formula & space group & functional & estimated ∂E_g/∂(ln V) [eV] \\
\hline
C₂H₆MnO₆P₂ & P1̄, #2 & ML-r2SCAN+rVV10 & 1.76 \\